Surrogate-model predictions

| formula | functional | remark | ideal work of separation (W_sep) [J/m²] |
|---|---|---|---|
| film of β-Ta₂N(0001) on rhombohedral TlBiTe₂(0001) | ML-estimated r2SCAN+rVV10 | this method failed a lab check: work of separation | 1.7 |
| film of fcc Ni(111) on cubic SiC₂N₄(100) | ML-estimated r2SCAN+rVV10 | this method failed a lab check: work of separation | 1 |
| film of hexagonal Zr₅Al₃C(101̄0) on cubic Cu₃TaSe₄(110) | ML-estimated r2SCAN+rVV10 | this method failed a lab check: work of separation | 1.8 |
| F-43m InP(100) on F-43m TiPtGe(100) | ML-estimated r2SCAN+rVV10 | - | 3.1 |